Machine-learning estimates, not calculations

- ordered Hf0.5Zr0.5O2 [Pc], Ca-W pair (Ca_Zr–W_Zr), an ordered alloy: ML-predicted HSE06 binding energy of the complex (positive = bound) for (Ca_Zr-W_Zr)[−1] from Ca_Zr[−2] + W_Zr[+1] 0.49 eV
- α-aluminum oxide, Ge-Ta pair (Ge_Al–Ta_Al): ML-HSE06 binding energy of the complex (positive = bound) for neutral pair from neutral constituents 2.03 eV
- monoclinic gallium(III) oxide, C-O pair (C_Ga–O_i): estimated HSE06 binding energy of the complex (positive = bound) for (C_Ga-O_i)[−1] from C_Ga[+1] + O_i[−2] 2.39 eV
- aluminum nitride (AlN), Ag-Sn pair (Ag_Al–Sn_Al): ML-predicted HSE06 binding energy of the complex (positive = bound) for (Ag_Al-Sn_Al)[0] from Ag_Al[−1] + Sn_Al[+1] 0.63 eV
- monoclinic HfO2 [P21/c], F on O's site next to Nb on Hf's site: ML-predicted HSE06 (remark: shallow levels aren't counted) double donor level (+2/+1) above Ev 3.39 eV
- NiSi [Pnma], In migration by the vacancy mechanism, orthorhombic, on Si's site, paired with a vacancy of Si: surrogate r2SCAN migration barrier 1.95 eV
- sinoite (disilicon dinitride oxide), Cl-O pair (Cl_O–O_N): ML-predicted HSE06 (remark: shallow levels aren't counted) transition level (+2/0) above Ev 3.35 eV
- cubic Sc2O3 [Ia-3], N on O's site next to Ni on Sc's site: ML-estimated HSE06 (remark: shallow levels aren't counted) triple acceptor level (−2/−3) above Ev 5.3 eV
- gallium(III) arsenide (GaAs), vacancy-assisted diffusion of substitutional Ta on Ga sites, charge state -1: ML-r2SCAN migration barrier 2.01 eV
- IGZO (InGaZnO4) [P2/m], Be-S pair (Be_Zn–S_O), an ordered alloy: estimated HSE06 (remark: shallow levels aren't counted) transition level (+2/0) above Ev 1.27 eV
- alpha-SnO [P4/nmm], Cu on Sn's site next to Li on Sn's site: estimated HSE06 (remark: shallow levels aren't counted) acceptor level (0/−1) above Ev 0.4 eV
- h-boron nitride, Al-Cl pair (Al_B–Cl_N): ML-predicted HSE06 (remark: shallow levels aren't counted) acceptor level (0/−1) above Ev 4.58 eV
- beta-silicon nitride [P63/m], Te-Zn pair (Te_N–Zn_Si): estimated HSE06 (remark: shallow levels aren't counted) double donor level (+2/+1) below Ec 5.11 eV
- gallium(III) phosphide (GaP), Mn-Sn pair (Mn_Ga–Sn_Ga): ML-HSE06 (remark: shallow levels aren't counted) donor level (+1/0) above Ev 0.3 eV
- 2H-tungsten diselenide, Lu-Cu pair (Lu_W–Cu_i): surrogate HSE06 binding energy of the complex (positive = bound) for (Lu_W-Cu_i)[0] from Lu_W[−1] + Cu_i[+1] 0.62 eV
- magnesia (MgO), As-Ti pair (As_Mg–Ti_Mg): estimated HSE06 (remark: shallow levels aren't counted) transition level (+4/+3) above Ev 1.52 eV